Rough figures, taken from calculations and perturbed at random

zinc-blende ZnSe, interstitial platinum diffusion, neutral by approximate HSE06 hybrid DFT -> migration barrier in all three dimensions 0.68 eV
rock-salt magnesium monoxide, interstitial germanium diffusion, +2 charge state by approximate HSE06 hybrid DFT -> migration barrier in all three dimensions 2.24 eV
GaP [F-43m], In migration by the interstitial mechanism, zinc-blende, charge +1 by approximate r2SCAN meta-GGA -> migration barrier in all three dimensions 0.89 eV
SnO2 [P42/mnm], Nb migration by the vacancy mechanism, rutile, on Sn's site, paired with a vacancy of Sn, charge -3 by approximate HSE06 hybrid DFT -> energy barrier for migration along [0 0 1] 3.91 eV